Surrogate-model predictions

## SrHg(110)/LiPd(10-10)
ML-estimated r²SCAN+rVV10 results
work of separation: 2.43 J/m²

## Fm-3m Pd(111) on Cmcm Fe3Al2Si4(010)
ML-estimated r²SCAN+rVV10 results
work of separation: 4.35 J/m²

## NaMgF3(010)/Cu3TaSe4(110)
ML-estimated r²SCAN+rVV10 results
work of separation: 0.41 J/m²

## LiI(111)/Se(10-10)
ML-estimated r²SCAN+rVV10 results
work of separation: 0.26 J/m²

## Pa-3 PdSb2(110) on Pnnm RuSb2(110)
ML-estimated r²SCAN+rVV10 results
remark: this method failed a lab check: work of separation
work of separation: 1.79 J/m²

## V3B4(110)/ThOSe(001)
ML-estimated r²SCAN+rVV10 results
remark: this method failed a lab check: work of separation
work of separation: 1.07 J/m²

## Ir3Si4(100)/SrMg2Bi2(10-11)
ML-estimated r²SCAN+rVV10 results
remark: this method failed a lab check: work of separation
work of separation: 1.21 J/m²

## SrHg(110)/ZrRu(111)
ML-estimated r²SCAN+rVV10 results
work of separation: 2.32 J/m²

## hexagonal GaN(11-20)/cubic C(111)
ML-estimated r²SCAN+rVV10 results
work of separation: 3.69 J/m²

## FeNi(100)/AlN(10-10)
ML-estimated r²SCAN+rVV10 results
remark: this method failed a lab check: work of separation
work of separation: 2.18 J/m²

## Cu3TaTe4(100)/KZnF3(110)
ML-estimated r²SCAN+rVV10 results
work of separation: 0.43 J/m²

## Pm-3m HfRu(100) on Fm-3m BaF2(111)
ML-estimated r²SCAN+rVV10 results
remark: this method failed a lab check: work of separation
work of separation: 0.86 J/m²

## Sr2NBr(10-14)/Sr2Sn(001)
ML-estimated r²SCAN+rVV10 results
work of separation: 0.75 J/m²

## MgTi2O5(001)/Sr3SiO(100)
ML-estimated r²SCAN+rVV10 results
work of separation: 1.19 J/m²

## hexagonal YSi2(10-10)/Pd(111)
ML-estimated r²SCAN+rVV10 results
work of separation: 3.92 J/m²

## Pm-3m SrMg(111) on P63/mmc MoSe2(0001)
ML-estimated r²SCAN+rVV10 results
remark: this method failed a lab check: work of separation
work of separation: 0.94 J/m²